# Predictions of a model fitted to DFT for known or invented materials (not calculations)

Q: What does ML-hybrid DFT (HSE06) give for amorphous Mg60Al36Ti4 oxide (remark: a learned potential made the glass)?
A: The estimated band gap E_g including band-tail states is 4.64 eV.

Q: What does ML-DFT (r2SCAN) give for amorphous Si39Y29Mg22Ti10 oxide (remark: a learned potential made the glass)?
A: The estimated band gap E_g including band-tail states is 3.46 eV.

Q: What does ML-hybrid DFT (HSE06) give for non-crystalline (MgO)0.667(Al2O3)0.333 (remark: a learned potential made the glass)?
A: The estimated band gap E_g including band-tail states is 4.71 eV.

Q: What does ML-DFT (r2SCAN) give for amorphous Si87Ti13 oxynitride with 9% N (remark: a learned potential made the glass)?
A: The estimated band gap E_g including band-tail states is 2.62 eV.